# Approximate values from a learned model (not first-principles results)

According to ML-r²SCAN+rVV10, the TaC (100)/1L-Sb₂Te₃ junction has an unrelaxed work of separation W_sep of 0.75 J m⁻².
At the ML-r²SCAN+rVV10 level, the Tl (101̄0)/1L-HfSe₂ junction shows an unrelaxed work of separation W_sep of 0.48 J m⁻².